ML-DFT (r2SCAN) predicts that amorphous (Ta2O5)0.48(Al2O3)0.39(Sc2O3)0.13 (remark: a learned potential made the glass) has a ΔE_form of -3.09 eV atom⁻¹.
ML-r²SCAN+D3 predicts that amorphous Ge25Si8As14Te53 (remark: a learned potential made the glass) has a ΔE_form of 0.07 eV atom⁻¹.